Estimates for ideal, clean interfaces

CoAl(110)/HfO2(−111) (baddeleyite type) by ML-predicted r2SCAN+rVV10 (remark: this method failed a lab check: a work of adhesion's change between two substrates) → ideal work of separation (W_sep) 1.25 J/m2
YbHg(110) (Pm-3m)/Cu2ZnSnS4(100) (I-4) by ML-predicted r2SCAN+rVV10 (remark: this method failed a lab check: work of separation) → separation work 1.98 J/m2
CuAu3(100) (Pm-3m)/Ru2B3(10-12) (P6_3/mmc) by ML-predicted r2SCAN+rVV10 → separation work 3.6 J/m2
Pm-3m HoHg(110) on C2/c Ba2ZnO3(001) by ML-predicted r2SCAN+rVV10 (remark: this method failed a lab check: work of separation) → separation work 1.66 J/m2
Y3Ge4(001) (Cmcm)/Ta(110) (Im-3m) by ML-predicted r2SCAN+rVV10 → separation work 3.27 J/m2
Pd(111)/paratellurite-type TeO2(101) by ML-predicted r2SCAN+rVV10 (remark: this method failed a lab check: a work of adhesion's change between two substrates) → ideal work of separation (W_sep) 1.11 J/m2
Cr2AlC(10-10) (P6_3/mmc)/Li2S(110) (Fm-3m) by ML-predicted r2SCAN+rVV10 (remark: this method failed a lab check: work of separation) → separation work 0.53 J/m2
TmMg(110) (Pm-3m)/MgAg(100) (Pm-3m) by ML-predicted r2SCAN+rVV10 → separation work 2.23 J/m2
LaSb5O12(10-14) (R-3m)/RbDyO2(10-14) (R-3m) by ML-predicted r2SCAN+rVV10 → separation work 1.04 J/m2
V3B4(001) (Immm)/ZnTe(110) (F-43m) by ML-predicted r2SCAN+rVV10 (remark: this method failed a lab check: work of separation) → separation work 2.08 J/m2
Mg(0001)/ζ-Fe2N-type W2C(101) by ML-predicted r2SCAN+rVV10 (remark: this method has passed no lab check, and failed one on pairs that react) → ideal work of separation (W_sep) 2.66 J/m2
Li(110)/antifluorite-type Na2O(111) by ML-predicted r2SCAN+rVV10 (remark: this method failed a lab check: a work of adhesion's change between two substrates) → ideal work of separation (W_sep) 0.62 J/m2
Mo2N(001) (I4_1/amd)/LaZn5(10-10) (P6/mmm) by ML-predicted r2SCAN+rVV10 → separation work 2.76 J/m2
V5Si3(110) (I4/mcm)/Si3Ge(112) (P-4m2) [diamond structure (110)] by ML-predicted r2SCAN+rVV10 (remark: this method failed a lab check: work of separation) → separation work 3.38 J/m2
Hf2S(0001) (P6_3/mmc)/Hf2Ge(101) (I4/mcm) by ML-predicted r2SCAN+rVV10 → separation work 3.3 J/m2
Co(0001) on K-ended KMgF3(001) (cubic perovskite structure) by ML-predicted r2SCAN+rVV10 (remark: this method failed a lab check: a work of adhesion's change between two substrates) → ideal work of separation (W_sep) 0.34 J/m2
NiGe(011) (Pnma)/FeNi3(100) (Pm-3m) by ML-predicted r2SCAN+rVV10 → separation work 3.41 J/m2
Fm-3m Ag(111) on P21/c MoO2(010) by ML-predicted r2SCAN+rVV10 → separation work 0.83 J/m2
V3Sb(111) (Pm-3n)/MnIr(110) (P4/mmm) by ML-predicted r2SCAN+rVV10 → separation work 4.43 J/m2
Pb(100) (Fm-3m)/LaRu2(110) (Fd-3m) by ML-predicted r2SCAN+rVV10 → separation work 2.08 J/m2
Sc3InN(100) (Pm-3m)/Ti2O(0001) (P-3m1) by ML-predicted r2SCAN+rVV10 → separation work 3.09 J/m2
Al(110) (Fm-3m)/BiGaO3(001) (Pcca) by ML-predicted r2SCAN+rVV10 (remark: this method failed a lab check: work of separation) → separation work 1.27 J/m2
Cu2ZnSnSe4(001) (I-4)/BaTiO3(100) (P4mm) by ML-predicted r2SCAN+rVV10 → separation work 1.07 J/m2
CdTe(110) (F-43m)/Se(10-10) (P3_121) by ML-predicted r2SCAN+rVV10 → separation work 0.19 J/m2